Predictions of a model fitted to DFT for materials that may not exist (not first-principles results)

When Br5 K1 Sn2 (I4/mcm) is calculated with ML-r²SCAN+rVV10, the phonon free energy at 100 K is 4.0 meV/atom.

When Al9 Ni2 Sr1 (I41/amd) is calculated with ML-DFT (r2SCAN), the interband contribution to ε2 at 0.5 eV is 124.

We ran ML-DFT (r2SCAN) on La8In2Ti (C2/m) and found that its reflectivity (450 nm) is 62.7 %.

When a neutral Mn vacancy in MnAl2Ga4 (R-3m) is calculated with ML-DFT (r2SCAN), the total magnetic moment change ΔM upon vacancy formation is 2.935 μ_B.